Estimates for ideal, clean interfaces

R-3m RbLuS2(0001) on R3m InSe(0001) / estimated r²SCAN+rVV10 / work of separation: 0.2 J/m²
film of MgPd(111) on TbZn(111) / estimated r²SCAN+rVV10 / work of separation: 2.9 J/m²
film of YGa2(10-11) on CuAu3(110) / estimated r²SCAN+rVV10 / work of separation: 2.7 J/m²
film of PrB6(111) on tetragonal MoO2(101) / estimated r²SCAN+rVV10 / work of separation: 2.1 J/m²
Cmcm CaAg(111) on Fm-3m ZrO2(110) / estimated r²SCAN+rVV10 (remark: this method failed a lab check: work of separation) / work of separation: 1.9 J/m²
film of TaS2(0001) on V3B2(201) / estimated r²SCAN+rVV10 / work of separation: 2.2 J/m²
film of TbAs(100) on CuAu3(110) / estimated r²SCAN+rVV10 / work of separation: 1.7 J/m²
P-3m1 Sc2C(01-11) on Pbam Ru5Si3(010) / estimated r²SCAN+rVV10 / work of separation: 3.6 J/m²
film of MgAl2C2(0001) on LiNbO2(0001) / estimated r²SCAN+rVV10 / work of separation: 0.6 J/m²
film of RuAl(110) on V2C(110) / estimated r²SCAN+rVV10 / work of separation: 4.8 J/m²
film of TiTc(110) on NbRu(101) / estimated r²SCAN+rVV10 / work of separation: 6 J/m²
film of Ti2GaC(0001) on HoTl(111) / estimated r²SCAN+rVV10 / work of separation: 3 J/m²
film of CaHI(001) on BiInO3(010) / estimated r²SCAN+rVV10 / work of separation: 0.3 J/m²
film of Pd(111) on Ni2In3(0001) / estimated r²SCAN+rVV10 / work of separation: 3.2 J/m²
film of Ta2C(0001) on Pd(110) / estimated r²SCAN+rVV10 / work of separation: 5.4 J/m²
film of NiTe2(0001) on CrB4(100) / estimated r²SCAN+rVV10 / work of separation: 2.3 J/m²